Estimates for ideal, clean interfaces

Calculations on Ba3Nb2O8(01-12) deposited on CsO(011) with ML-estimated r2SCAN+rVV10 yield a work of separation of 0.4 J m-2.

Calculations on Sb(0001) deposited on Cu3Sn(001) with ML-estimated r2SCAN+rVV10 yield a work of separation of 0.6 J m-2.